Within ML-r2SCAN meta-GGA, the (100) surface of HfZrGe4O12 [C2] is found to have a specific surface energy of 1.06 J/m2.
Within ML-r2SCAN meta-GGA, a hexagonal Sm2IrB3(11-20) slab [#191] is found to have a specific surface energy of 1.42 J/m2.
an orthorhombic In3P(010) slab [#63] was studied in ML-r2SCAN meta-GGA, where its specific surface energy equals 0.33 J/m2.
Within ML-r2SCAN+rVV10, a tetragonal FeSb2(112) slab [#140] is found to have a specific surface energy of 0.66 J/m2.
Within ML-r2SCAN+rVV10, a tetragonal GdBr2Cl(110) slab [#87] is found to have a specific surface energy of 0.17 J/m2.
a monoclinic Sr5PbS6(20-1) slab [#12] was studied in ML-r2SCAN+rVV10, where its specific surface energy equals 0.64 J/m2.
a tetragonal RhIrPt6(111) slab [#123] was studied in ML-r2SCAN meta-GGA, where its specific surface energy equals 2.03 J/m2.
Within ML-r2SCAN meta-GGA, a hexagonal ThOsScH2(11-24) slab [#194] is found to have a specific surface energy of 1.28 J/m2.